crystal & method & remark & electron barrier [eV] \\
\hline
NiGe deposited on O-terminated diamond(111) & ML-r2SCAN with HSE06 band edges & this method failed a lab check & 4.05 \\
Hf$_2$Ga$_3$ deposited on Ga$_2$AsSb(110) & ML-r2SCAN with HSE06 band edges & this method failed a lab check & 0.05 \\